triclinic Sc14H14KN4O6 [P-1, No. 2]; ML-r²SCAN+rVV10; elastic modulus c66 76.5 GPa
monoclinic Ca7ZrSN7 [C2/m, No. 12]; ML-r²SCAN; elastic modulus c66 52.8 GPa
orthorhombic HfFeSi3 [Immm, No. 71]; ML-r²SCAN; elastic modulus c66 115.2 GPa
KGdCuO3 [C2/m]; ML-r²SCAN; elastic modulus c66 71.4 GPa
orthorhombic GaSiP3 [Pnma, No. 62]; ML-r²SCAN; elastic modulus c66 57.6 GPa
tetragonal LaTbSc4Rh2 [P4/mmm, No. 123]; ML-r²SCAN; elastic modulus c66 27.7 GPa
Sn5SSe4 [C2/m]; ML-r²SCAN+rVV10; elastic modulus c66 35.6 GPa
La4GeAs2Se [P2/m]; ML-r²SCAN+rVV10; elastic modulus c66 40.6 GPa
tetragonal Np2Ge2O7 [P4_12_12, No. 92]; ML-r²SCAN; elastic modulus c66 54.2 GPa
Zr5Al2Sb [I4/mcm]; ML-r²SCAN; elastic modulus c66 61.1 GPa
triclinic V3Cu3Si8Sb6P4 [P1, No. 1]; ML-r²SCAN; elastic modulus c66 70.9 GPa
tetragonal YSb2 [I4/mmm, No. 139]; ML-r²SCAN; elastic modulus c66 64.6 GPa
tetragonal BaRuPtAs2 [I-4m2, No. 119]; ML-r²SCAN; elastic modulus c66 65.8 GPa
monoclinic Cu2ZrSSe2 [C2/m, No. 12]; ML-r²SCAN; elastic modulus c66 23.1 GPa
tetragonal BaPt3P [P4/nmm, No. 129]; ML-r²SCAN; elastic modulus c66 51.2 GPa
tetragonal Gd2Ni2Mg [P4/mbm, No. 127]; ML-r²SCAN; elastic modulus c66 37.9 GPa